ZrTeSe homobilayer by ML-r2SCAN+rVV10 (remark: this method failed a lab check) → work of separation 0.295 J/m²
NaZr2O4(OH) homobilayer by ML-r2SCAN+rVV10 (remark: this method failed a lab check) → work of separation 0.487 J/m²
SrI2 homobilayer by ML-r2SCAN+rVV10 (remark: this method failed a lab check) → work of separation 0.180 J/m²
Cu2WS4 homobilayer by ML-r2SCAN+rVV10 (remark: this method failed a lab check) → work of separation 0.274 J/m²
BaI2 homobilayer by ML-r2SCAN+rVV10 (remark: this method failed a lab check) → work of separation 0.228 J/m²
ZrTeSe4 homobilayer by ML-r2SCAN+rVV10 (remark: this method failed a lab check) → work of separation 0.274 J/m²
bilayer RhNiSe4 by ML-r2SCAN+rVV10 (remark: this method failed a lab check) → work of separation 0.672 J/m²
Ca2CuO2Br2 homobilayer by ML-r2SCAN+rVV10 (remark: this method failed a lab check) → work of separation 0.274 J/m²
Ag2WS4 homobilayer by ML-r2SCAN+rVV10 (remark: this method failed a lab check) → work of separation 0.232 J/m²
Li2WS4 homobilayer by ML-r2SCAN+rVV10 (remark: this method failed a lab check) → work of separation 0.179 J/m²
GeHF homobilayer by ML-r2SCAN+rVV10 (remark: this method failed a lab check) → work of separation 0.272 J/m²
NbOsSe4 homobilayer by ML-r2SCAN+rVV10 (remark: this method failed a lab check) → work of separation 0.366 J/m²
Bi2TeSe2 homobilayer by ML-r2SCAN+rVV10 (remark: this method failed a lab check) → work of separation 0.291 J/m²
bilayer TaNiTe3 by ML-r2SCAN+rVV10 (remark: this method failed a lab check) → work of separation 0.351 J/m²
AcS2Se homobilayer by ML-r2SCAN+rVV10 (remark: this method failed a lab check) → work of separation 0.337 J/m²
STe2 homobilayer by ML-r2SCAN+rVV10 (remark: this method failed a lab check) → work of separation 0.334 J/m²